Estimates, from a fitted model

Columns: ML-estimated static dielectric constant; ML-estimated band gap [eV]
Pr3In2Ga3O12 | 13.9, 3.84
Ca0.45Pr1.55CoO4 | 25.5, 1.86
Sn2CoSi2O7 | 11.8, 3.03
SrZnCrS5 | 12.2, 1.42
Sr2GeCaSO3 | 15.4, 3.12
RbSrAs | 11.5, 1.09
ErNbO6Ti | 25.5, 3.64
LiAlNb2O7 | 16.4, 4.22
PrZrVO6 | 20.4, 3.01
Cr0.05Mo0.95Se2 | 14.0, 1.38
Mn2HgO3 | 15.2, 2.03
Sr2TbSb0.06Nb0.94Ce0.018O6.04 | 28.0, 3.70
Sm2O2(SiN2) | 15.3, 3.66
CaW0.98Mo0.02O4 (I41/a) | 10.2, 4.85
NdLuO3 | 24.0, 5.43
KMgAsH4O6 | 6.5, 5.48
Ce2CoNiO6 | 20.7, 1.65
Rb6BaO4 | 11.6, 2.51
B6Ni4O13 (I-43m) | 6.4, 4.21
Ta2Nd6MoCl4O15 | 18.5, 3.15
Ba3GdNb3O12 | 39.2, 4.02
KTlTi2O6 | 57, 2.99
Li3TaB0.0714Au0.0046O4.115 | 15.2, 4.72
CaGa0.16Co0.782Si1.92Ni0.138O6 | 8.3, 3.84
InGa2P3 | 11.7, 2.13
Hg3BO5 | 10.8, 2.49
BaZrSe3 | 57, 1.08
Li3DyP2O8 | 8.5, 7.69
PbTi0.1Sn0.9O3 | 82, 3.45
Sr3CeSi2O9 | 11.1, 3.74
CaSiGeO5 | 12.7, 5.98
SrSe2O7 | 7.4, 4.62